At the ML-r2SCAN with HSE06's shift level, a-HfMgON (26.5 at.% Hf, 11.4 at.% Mg, 57.8 at.% O and 4.4 at.% N) (remark: a learned potential made the glass; this method failed a lab check) shows an estimated Tauc gap of 4.7 eV.